These calculated values have been blurred a little, so none is exact

approximate HSE06 run on HfZrO4 (Pc), La replacing a Zr atom next to Ti replacing a Hf atom, an ordered alloy finished: location of ε(-2/-3) above the valence band edge = 5.51 eV
approximate HSE06 run on wurtzite GaN (P63mc), missing Ga atom next to a V_N vacancy finished: complex binding energy for total charge -2 = 3.5 eV
approximate HSE06 run on zinc-blende BN, V_N-H_i complex (remark: v_N–H_i can rearrange into a lower defect; v_N can rearrange into a lower defect) finished: binding energy for all-neutral constituents = 5.63 eV
approximate HSE06 run on diamond, As substituting for C directly beside Ge substituting for C (remark: As_C–Ge_C(-1) has rearranged away from the named sites; the host may rearrange around As_C–Ge_C(-1)) finished: energy of the +1/-1 transition below the conduction band bottom = 1.75 eV
approximate HSE06 run on polar orthorhombic HfO2 (Pca21), H at an interstitial site as a nearest neighbour of an interstitial O atom finished: binding energy associated with H_i(+1) + O_i(-2) → H_i–O_i(-1) = 0.83 eV
approximate HSE06 run on zinc-blende ZnSe (F-43m), H_i defect directly beside the V_Se defect finished: binding energy of the -1 complex = 1.57 eV
approximate r2SCAN run on LaAlO3, Cr_int^+2, rhombohedral, unpaired electrons: 4 finished: migration barrier (in all three dimensions) = 2.21 eV
approximate HSE06 run on MgO (Fm-3m), one Sc atom in place of a host Mg atom in the first coordination shell of Ga on the Mg sublattice finished: location of ε(+2/0) above the valence band edge = 4.92 eV
approximate HSE06 run on 4H-SiC (P63mc), Sc_Si-V_Si pair (remark: Sc_Si–v_Si(-2) can rearrange into a lower defect; Sc_Si–v_Si can rearrange into a lower defect; v_Si can rearrange into a lower defect) finished: energy lowering upon pairing, Sc_Si(-1) + v_Si(-1) → Sc_Si–v_Si(-2) = -0.57 eV
approximate HSE06 run on β-Ga2O3, Al_Ga-Li_Ga complex finished: binding energy at E_F = the host's own trapped hole's level = -0.09 eV
approximate r2SCAN run on anatase TiO2, +3 state of interstitial Mn, unpaired electrons: 4 finished: migration barrier (in all three dimensions) = 0.98 eV
approximate HSE06 run on w-AlN, Zn on the Al sublattice next to a vacancy on the Al sublattice (remark: Zn_Al–v_Al can rearrange into a lower defect; v_Al can rearrange into a lower defect) finished: binding energy (positive if they attract) (Zn_Al(-1) + v_Al(0) → Zn_Al–v_Al(-1)) = 0.17 eV
approximate HSE06 run on bixbyite In2O3, substitutional N on the O site directly beside the F_i defect (remark: N_O–F_i(0) can rearrange into a lower defect; the host may rearrange around N_O–F_i(0); N_O–F_i can rearrange into a lower defect; F_i can rearrange into a lower defect) finished: E_B (neutral) = 1.1 eV
approximate HSE06 run on alpha-Al2O3 (R-3c), F at a site normally held by O directly beside the F-on-O substitution finished: defect-pair binding energy for F_O(+1) + F_O(+1) → F_O–F_O(+2) = -0.37 eV
approximate HSE06 run on monoclinic ZrO2, Nb_Zr-Si_Zr complex (remark: some electrons of Nb_Zr–Si_Zr(-2) may be the host's own) finished: distance of the -2/-3 level below the conduction band = 0.19 eV
approximate HSE06 run on rutile SnO2 (P42/mnm), hydrogen atom at an interstitial site beside a hydrogen atom at an interstitial site finished: binding energy (positive if they attract) (H_i(+1) + H_i(+1) → H_i–H_i(+2)) = -0.4 eV
approximate HSE06 run on zinc-blende InP (F-43m), Si on In's site next to interstitial H finished: binding energy (positive if they attract) (Si_In(+1) + H_i(+1) → Si_In–H_i(+2)) = -0.22 eV
approximate r2SCAN run on bixbyite Sc2O3, S_int in the -2 charge state (remark: In r2SCAN a form with the displaced host atom further from the guest, or the host further rearranged, lies up to 1.1 eV below the lowest compact form) finished: energy barrier for diffusion (excluding formation) (in all three dimensions) = 1.37 eV
approximate HSE06 run on GaP, interstitial Co atom [+1], zinc-blende, unpaired electrons: 2 finished: hopping barrier for long-range diffusion (in all three dimensions) = 0.57 eV
approximate HSE06 run on ZrSiO4 (I41/amd), complex of P at a Si site and a Si vacancy (remark: the host may rearrange around P_Si–v_Si(+3); P_Si–v_Si(+3) has rearranged away from the named sites; P_Si–v_Si can rearrange into a lower defect; a lower state of P_Si–v_Si(+3) may be missing; v_Si(0) can rearrange into a lower defect; the host may rearrange around v_Si(0); v_Si can rearrange into a lower defect) finished: pair binding energy (P_Si(+1) + v_Si(0) + 2 h⁺ → P_Si–v_Si(+3)) = 1.85 eV
approximate r2SCAN run on MoS2 (P63/mmc), mobile interstitial Cl in the -1 charge state, bulk 2H (remark: r2SCAN's barrier changed by -0.26 eV from the smaller supercell to the larger, so it may not be converged in the cell's size) finished: migration enthalpy (within the (0 0 1) plane) = 1.23 eV
approximate HSE06 run on CuAu-I ordered InGaAs2 (P-4m2), one Sn atom in place of a host In atom as a nearest neighbour of a vacant As site, an ordered alloy finished: complex binding energy with E_F at mid-gap = -0.2 eV
approximate r2SCAN run on SnO, K interstitial [+1], tetragonal finished: migration barrier (within the (0 0 1) plane) = 0.27 eV
approximate HSE06 run on diamond cubic Si (Fd-3m), Ni_i defect in the first coordination shell of the B_Si substitutional defect finished: pair binding energy (B_Si(-1) + Ni_i(0) → B_Si–Ni_i(-1)) = -0.04 eV